# Properties predicted by machine learning for possibly hypothetical materials

| Crystal | Symmetry | Case | Method | Remark | Result |
|---|---|---|---|---|---|
| ML HfS2/Ir (100) | - | - | ML-r²SCAN+rVV10 | - | unrelaxed work of separation 2.0 J/m² |
| potassium thallium bismuth fluoride (K2TlBiF6) | R3 | - | ML-DFT (r2SCAN) | - | hole mass 1.7 m_e |
| calcium yttrium telluride (CaY2Te4) | Pnma | Ga incorporated on the Y sublattice, in the growth that favours it most | ML-r²SCAN with HSE06 band edges | further charges may be stable | formation energy with Fermi level in mid gap 0.9 eV |
| cobalt titanium tantalum oxide (CoTiTaO6) | P-42_1m | (110) surface | ML-DFT (r2SCAN) | - | surface energy 1.1 J/m² |
| Ta3V5GaMo7Ru6 | Cmmm | - | ML-DFT (r2SCAN) | - | bulk modulus 261 GPa |
| amorphous Fe61Al24Co15 | - | - | ML-DFT (r2SCAN) | a learned potential made the glass | density 6.7 g/cm³ |
| ordered AlSb0.125As0.875 | F-43m | Ti incorporated on the Al sublattice | ML-hybrid DFT (HSE06) | further charges may be stable | transition level above valence band (+1/0) 0.4 eV |
| GaB26As27 | F-43m | - | ML-r²SCAN and r²SCAN+rVV10 | - | electronic permittivity 10 |
| BaSbO3 | R-3 | neutral Ba vacancy, Ba-rich | ML-DFT (r2SCAN) | - | defect formation energy 5.3 eV |
| orthorhombic SrCO3 (101) with a WC-type MoP (10-10) overlayer | - | - | ML-r²SCAN+rVV10 with HSE06 band edges | this method failed a lab check | electron barrier 3.7 eV |
| GaAs1−xSbx (x = 0.6875)/InAs heterostructure on InP(110) | - | - | ML-HSE06+SOC | this method failed a lab check | hole barrier from the first layer into the second 0.4 eV |
| amorphous Hf47Si34Li19 oxide | - | - | ML-DFT (r2SCAN) | a learned potential made the glass | static dielectric constant 11 |